Learned estimates of DFT results for real and hypothetical materials (not first-principles results)

- Ba5Zn3O (P4/mmm): ML-r2SCAN+rVV10 estimated band gap including spin-orbit coupling 0.00 eV
- ZrCrO4 (P2/c): ML-GW (G0W0@r2SCAN) estimated band gap including spin-orbit coupling 1.59 eV